Crystal & Symmetry & Case & Theory & Energy to exchange two nearby atoms [eV] \\
\hline
MgAuAl2 & Cmcm & Mg and Au on each other's sites, charge: 0 & ML-r2SCAN meta-GGA & 1.6 \\